README: all listed values are machine-learned estimates of what the stated method would give and should not be cited as calculations or measurements. Some random noise has been added.

For the C_{Ge}–Se_{Si} complex in zincblende GeSi (F-43m, alloy in an ordered configuration), surrogate HSE06 gives the Eb (neutral pair from neutral constituents, positive means attraction) as about 0.8 eV.
Modelling the Ag(001)/MoB₂(10-14) stack with a sheet density of 7.1e14 fluorine atoms per cm² between the layers (remark: this method has passed no lab check, and failed one on pairs that react) with surrogate r²SCAN+rVV10, one finds that the relaxed work of separation (impurity left on the energetically preferred surface) is 0.88 J/m2.
With the surrogate r²SCAN functional, the best-site segregation energy for the antimony-on-Si substitution at the plane of contact between IrSi (MnP type) and Si(110) (remark: an idealized interface) works out to -0.6 eV.
[surrogate r²SCAN] The work of separation (relaxed separated slabs minus the joined interface, per unit area, with the impurity on its preferred side) for the Rh(001)/PdCoO₂(01-12) interface with oxygen at 13.9 atoms per nm² (remark: not checked against measurements) is 1.4 J/m2.
With exchange and correlation described by surrogate HSE06, the association energy for neutral pair from neutral constituents (positive if bound) for a complex of Nb in an interstitial position and Cr in an interstitial position in zinc-blende Si0.5Ge0.5 (F-43m, ordered alloy phase) is 0.5 eV.
Going by surrogate HSE06, the binding energy of the complex (neutral defects, isolated defects minus complex) for the titanium–gold complex ($\mathrm{Ti_{Ge}}$–$\mathrm{Au_{i}}$) in α-germanium should be about 2.1 eV.
Our surrogate r²SCAN estimate of the dopant segregation energy for an interstitial scandium atom at the buried interface of GdSi₂-covered Si(110) (remark: an idealized interface) is -2.9 eV.
